Surrogate-model predictions for known or invented materials:

[ML-r2SCAN] GaAu3Fe2 (space group No. 25): estimated band gap = 0.0 eV
[ML-HSE06] Ga2O3 (space group R-3c), Sn on Ga's site (remark: further charges may be stable): transition level above valence band (+1/0) = 4.6 eV
[ML-r2SCAN+rVV10] hexagonal Dy(10-10) on orthorhombic BaTiO3(100) (remark: this method failed a lab check): work of separation = 3.0 J/m²
[ML-r2SCAN+rVV10 with HSE06 band edges] cubic Li3Sb(100)/trigonal Si3N4(10-10): valence offset (film less substrate) = 2.8 eV
[ML-HSE06] FeAsO3Cl (space group No. 14): electronic permittivity = 3.2
[ML-r2SCAN] Li in Ag at 850 K: free energy of segregation to grain boundaries = -0.1 eV
[ML-r2SCAN] amorphous SiO2/HfO2 stack with an oxide layer whose cations are 75% cesium and 25% lithium (remark: a learned potential made the glass; this method failed a lab check; the HfO2 is largely crystalline): threshold shift = -2.05 V
[ML-HSE06+SOC] InGaAs (In fraction 0.5625)/In0.6875Al0.3125As0.625P0.375 interface grown on InAs(001) (remark: this method failed a lab check): electron barrier from the first layer into the second = 0.5 eV